Estimates, from a fitted model

For each compound: ML-estimated electron affinity χ [eV]; ML-estimated bandgap [electron volts]
OS: 3.61, 3.51
In0.8Ga0.2Sb: 4.32, 0.24
C6H6F2CoN4: 3.64, 3.46
In6SnSe10: 4.59, 1.59
silicon monosulfide (SiS) (Pnma, no. 62): 4.33, 1.70
dysprosium(III) selenide (Dy2Se3): 4.18, 1.82
CsRb2As: 0.76, 0.86
H6GeCCl3N: 2.88, 4.28